| Formula | Space group | Functional | Result |
|---|---|---|---|
| Al2CdSiAs4 | P-3m1, trigonal | ML-r2SCAN + spin-orbit coupling | CB spin-splitting coefficient α 0.0057 eV Å |
| Ca2Ge(100) grown on LiBr(110), fit 3 | - | ML-r2SCAN+rVV10 | interfacial dipole energy -0.40 eV |
| Y3NS3 | Pnma, orthorhombic | ML-DFT (r2SCAN) | total infrared intensity 5831 km/mol |
| Cs2Ba2NbSbO8 | P-3 | ML-DFT (r2SCAN) | predicted direct band gap 4.05 eV |